N2H6AuIS [#14]; ML-r²SCAN+rVV10; gap to the next-higher conduction band: 0.24 eV
La4PO3Cl3 [P63mc]; ML-r²SCAN; gap to the next-higher conduction band: 0.01 eV
Al2(TeO3)3 [#176]; ML-r²SCAN; gap to the next-higher conduction band: 0.06 eV
KMgI3 [#127]; ML-r²SCAN; gap to the next-higher conduction band: 0.49 eV
LiAcSnS4 [P21/m]; ML-r²SCAN+rVV10; gap to the next-higher conduction band: 0.56 eV
Li5AgAs2 [#194]; ML-r²SCAN; gap to the next-higher conduction band: 0.37 eV
Mg4P6N12S [#217]; ML-r²SCAN; gap to the next-higher conduction band: 0.49 eV
Si6WC3O9 [#63]; ML-r²SCAN; gap to the next-higher conduction band: 0.02 eV
NaMgCl3 [P4/mbm]; ML-r²SCAN; gap to the next-higher conduction band: 1.00 eV
Sr2SiO3Cl2 [#87]; ML-r²SCAN; gap to the next-higher conduction band: 0.90 eV
C8I6Te2S6 [#14]; ML-r²SCAN+rVV10; gap to the next-higher conduction band: 0.02 eV
BeAlSiO3N [#176]; ML-r²SCAN; gap to the next-higher conduction band: 1.18 eV
Sr4Be5Zn15As16 [P-3m1]; ML-r²SCAN; gap to the next-higher conduction band: 0.11 eV
Cs2HfI2Br4 [#139]; ML-r²SCAN+rVV10; gap to the next-higher conduction band: 0.03 eV
Nb2Ir2SnSb [#6]; ML-r²SCAN; gap to the next-higher conduction band: 0.03 eV
LiBeH3 [#14]; ML-r²SCAN; gap to the next-higher conduction band: 0.10 eV
BiSc2NbO8 [#65]; ML-r²SCAN; gap to the next-higher conduction band: 2.88 eV
RbMgAsCl6 [#149]; ML-r²SCAN+rVV10; gap to the next-higher conduction band: 0.17 eV
ZrTiAlZn2GaN6 [#14]; ML-r²SCAN; gap to the next-higher conduction band: 0.12 eV
Ba6Er2Al4O15 [#13]; ML-r²SCAN; gap to the next-higher conduction band: 0.13 eV
C10H5Cl2NO2 [#2]; ML-r²SCAN+rVV10; gap to the next-higher conduction band: 0.07 eV
Li4CaF6 [P6/m]; ML-r²SCAN; gap to the next-higher conduction band: 0.97 eV
Li2SrZnF6 [#123]; ML-r²SCAN; gap to the next-higher conduction band: 2.77 eV
AgIn5Te8 [P21]; ML-r²SCAN+rVV10; gap to the next-higher conduction band: 0.33 eV
Li2ZnCl4 [#139]; ML-r²SCAN; gap to the next-higher conduction band: 1.92 eV
Na3Li3Sb2 [#166]; ML-r²SCAN; gap to the next-higher conduction band: 0.95 eV
Fr2LiCoH6 [#164]; ML-r²SCAN; gap to the next-higher conduction band: 0.54 eV
NbRuAs [#216]; ML-r²SCAN; gap to the next-higher conduction band: 1.25 eV
Ba3HfPb12F34 [#166]; ML-r²SCAN; gap to the next-higher conduction band: 0.13 eV
CaSr(CN2)Cl2 [Cm]; ML-r²SCAN; gap to the next-higher conduction band: 0.50 eV
TlH14C12BrO5 [P21]; ML-r²SCAN+rVV10; gap to the next-higher conduction band: 0.02 eV
C10H12CdN10O4Te2 [#14]; ML-r²SCAN+rVV10; gap to the next-higher conduction band: 0.00 eV